| Compound | Space group | Case | Functional | Remark | Result |
|---|---|---|---|---|---|
| SrHf0.5Ti0.5O3/PbSnO3 on SrTiO3(001) | - | - | an ML model of a dielectric-dependent hybrid + SOC | this method failed a lab check | electron barrier from the first layer into the second -0.82 eV |
| KSrBiCl6 | P-31c | - | ML-r²SCAN+rVV10 | - | mean electron mass 2.70 m_e |
| RuAl(110)/single-layer WSSe (Se side down) junction | - | - | ML-r²SCAN+rVV10 | - | unrelaxed work of separation 1.12 J/m² |
| SrPd9Ga3 | C2/m | - | ML-r²SCAN | - | plasma energy in r2SCAN 3.85 eV |
| Ge0.89Ti0.11O2 glass | - | - | an ML model of a learned potential | - | density 3.18 g/cm³ |
| triclinic NaAg2VSi4O12 | #2 | - | ML-r²SCAN | - | energy of formation -2.42 eV/atom |
| B0.69Si0.2P0.11O1.71 glass | - | - | ML-r²SCAN with HSE06's shift | a learned potential made the glass; this method failed a lab check | estimated Tauc gap 7.87 eV |
| orthorhombic Li2Al2Fe2O7 | #46 | - | ML-r²SCAN | - | bulk modulus 148 GPa |
| tetragonal LiCuLuS3 | #87 | - | ML-r²SCAN | - | estimated band gap 0.00 eV |
| cubic NaEu4Nb8B3N15 | #229 | neutral Eu vacancy (VEu), in the europium-rich limit | ML-r²SCAN | - | defect formation energy 2.77 eV |
| tetragonal Na2ZrF5Br | #107 | - | ML-r²SCAN+rVV10 | - | mean electron mass 7.5 m_e |
| Sb8Te3SeS8 | P21/m | (001) surface, from the bulk band edges | ML-HSE | - | ionization energy 5.46 eV |
| hexagonal Pr3TaO4Cl6 | #176 | (10-10) surface plane, from the bulk band edges | ML-HSE | 4f levels left out | ionization energy 9.23 eV |
| tetragonal GaPt2Te | #123 | (1 1 1) surface plane | ML-r²SCAN+rVV10 | - | work function 4.62 eV |
| largely disordered Al3Hf/amorphous HfO2, interfacial oxygen 7 nm⁻² | - | - | ML-r²SCAN | a learned potential made the glass | unrelaxed work of separation 3.25 J/m² |
| CrFeB8 | P21212 | (001) surface | an ML model of the study of adsorption in HSE06+D4 (starting from r²SCAN's structures) | - | adsorption energy of H by HSE06+D4 -1.02 eV |
| Rb2HCl | R3m | - | ML-r²SCAN+rVV10 | - | energy of formation -1.25 eV/atom |
| C17H15CdNO6 | C2/c | N and O on each other's sites, charge: 0 | ML-r²SCAN+rVV10 | - | energy to exchange two nearby atoms 2.61 eV |
| rhombohedral Zr3PSe3 | #160 | - | ML-r²SCAN+rVV10 | - | shear modulus 42.6 GPa |
| monoclinic FeCo3F8 | #15 | - | ML-r²SCAN+U | without LO-TO splitting | top optical phonon 505 cm-1 |
| CdTe–Hg0.3125Cd0.6875Se0.125Te0.875 heterointerface on a (110) MgTe substrate | - | - | ML-HSE06 + SOC | this method failed a lab check | electron barrier from the first layer into the second -0.56 eV |
| triclinic CaAs6Ni4O20 | #2 | Co-on-Ni substitution (CoNi) | ML-HSE | further charges may be stable | transition level above valence band (+1/0) 1.41 eV |
| tetragonal Zr4TaGe3 | #140 | neutral Zr vacancy (VZr), in the zirconium-rich limit | ML-r²SCAN | - | defect formation energy 2.81 eV |
| hexagonal TiCo3 | #194 | - | ML-r²SCAN, from the Fermi surface | - | mean plasma frequency 3.46 eV |
| tetragonal CuMg2InS4 | #121 | - | ML-r²SCAN+rVV10 | - | shear modulus 22.7 GPa |
| amorphous Se94Sc6 oxynitride with 23% N | - | - | ML-r²SCAN | a learned potential made the glass | estimated gap with tail states 2.39 eV |
| amorphous Si88Ti12 oxynitride with 81% N | - | - | ML-r²SCAN with HSE06's shift | a learned potential made the glass; this method failed a lab check | estimated Tauc gap 3.40 eV |
| amorphous SiO1.71P0.19 on InP | - | - | ML-r²SCAN with hybrid band edges | a learned potential made the glass; this method failed a lab check | electron barrier 4.48 eV |
| monoclinic Ca4EuO(AlO3)3 | #8 | Ca diffusion via vacancies, ion charge: 2, path: the easiest | ML-HSE06 on a learned potential's paths | - | migration barrier 1.00 eV |
| R-3m TlBiS2(01-12) on Pm-3m BaSnO3(110) | - | - | ML-r²SCAN+rVV10 with HSE06 band edges | - | valence offset (film less substrate) 2.59 eV |
| SrRu2PtSn | Imm2 | - | ML-r²SCAN | - | plasma frequency 3.66 eV |
| SiAlYOxNy glass (Si:Al:Y = 49:29:22, O:N = 81:19) | - | - | an ML model of a learned potential | - | density 3.30 g/cm³ |